Machine-learning estimates, not calculations

[estimated HSE06] Si2N2O (Cmc21), complex of the Be_Si substitutional defect and the Lu-on-Si substitution at nearest-neighbour separation (remark: shallow levels aren't counted): -1/-2 transition level relative to the CBM (downward) = 4.45 eV
[surrogate HSE06] α-Al2O3, nearest-neighbor pair of Fe on the Al site and an As_O substitution (remark: shallow levels aren't counted): depth of the +5/+4 level below the CBM = 7.98 eV
[ML-estimated HSE06] rutile SnO2 (P42/mnm), calcium substituting for tin paired with nitrogen at an oxygen site (remark: shallow levels aren't counted): +2/+1 transition level relative to the CBM (downward) = 1.56 eV
[surrogate HSE06] β-Si3N4, Na on Si's site next to Sc on Si's site (remark: shallow levels aren't counted): -1/-2 thermodynamic level below the CBM = 4.27 eV
[ML-estimated HSE06] hafnon (HfSiO4), Ag_Hf-Ti_Si pair (remark: shallow levels aren't counted): transition level below conduction band (+1/0) = 6.95 eV
[ML-HSE06] alpha-quartz SiO2, vacancy of Si next to interstitial K (remark: shallow levels aren't counted): transition level below conduction band (+1/0) = 5.73 eV
[surrogate HSE06] wurtzite GaN, complex of Cd substituting for Ga and substitutional Y on the Ga sublattice (remark: shallow levels aren't counted): transition level below conduction band (+1/0) = 3.19 eV
[surrogate HSE06] wurtzite AlN, Ge substituting for Al and one Ga atom in place of a host N atom on neighbouring sites (remark: shallow levels aren't counted): -1/-3 thermodynamic level below the CBM = 0.12 eV
[ML-predicted HSE06] SiGe, ordered as zinc blende (the real alloy is random), P_Ge-Si_i pair (remark: shallow levels aren't counted): +1/0 transition level relative to the CBM (downward) = 0.3 eV
[surrogate HSE06] bulk hexagonal BN, B_N-F_i pair (remark: shallow levels aren't counted): transition level below conduction band (+2/+1) = 5.38 eV
[ML-estimated HSE06] baddeleyite-type HfO2, tantalum replacing a hafnium atom beside a scandium atom occupying a hafnium site (remark: shallow levels aren't counted): depth of the +1/0 level below the CBM = 5.35 eV
[ML-predicted HSE06] wurtzite ZnO, single Fe interstitial in the first coordination shell of one Zn atom in an interstitial position (remark: shallow levels aren't counted): transition level below conduction band (+4/+3) = 1.89 eV
[estimated HSE06] HfZrO4 (Pc), Ge-on-Hf substitution directly beside the B-on-Hf substitution, an ordered alloy (remark: shallow levels aren't counted): transition level below conduction band (+2/+1) = 5.01 eV